Surrogate-model predictions for materials that may not exist (not simulated directly).

Task: estimate the ML-r²SCAN result for tetragonal Ba$_2$MgAu$_4$In$_3$ (P$\bar{4}$m2).
Answer: minimum unscreened plasma frequency 3.5 eV

Q: What does ML-r2SCAN+rVV10 give for monoclinic U$_3$IrCP (P2$_1$/m)?
A: The minimum unscreened plasma frequency is 1.1 eV.

Task: estimate the ML-r²SCAN result for Zr8SeSn5 (I-4).
Answer: minimum unscreened plasma frequency 1.6 eV

Q: What does ML-r²SCAN give for orthorhombic Ni$_2$CoSe$_2$ (Ibam)?
A: The minimum unscreened plasma frequency is 2.3 eV.

Task: estimate the ML-r²SCAN result for monoclinic Mn$_6$Au$_2$N (P2$_1$/c).
Answer: minimum unscreened plasma frequency 1.9 eV

Q: What does ML-r²SCAN give for MoCrIr6 (P-6m2)?
A: The minimum unscreened plasma frequency is 4.9 eV.

Task: estimate the ML-r²SCAN result for tetragonal Fe$_4$GaZn$_5$ (P4/mmm).
Answer: minimum unscreened plasma frequency 3.9 eV

Q: What does ML-r²SCAN give for orthorhombic As$_3$N (Pmm2)?
A: The minimum unscreened plasma frequency is 0.8 eV.